C replacing Se in monoclinic Cu$_{2}$SiSe$_{3}$ [Cc] (growth conditions giving the lowest defect formation energy) was studied in ML-r²SCAN with HSE06 band edges (remark: further charges may be stable), where its defect formation energy at the valence band maximum (q = -1) equals 3.27 eV.
A B vacancy defect in tetragonal AgBS$_{2}$ [I$\bar{4}$2d] (growth conditions giving the lowest defect formation energy) was studied in ML-r²SCAN with HSE06 band edges (remark: further charges may be stable), where its defect formation energy at the valence band maximum (q = -1) equals 3.22 eV.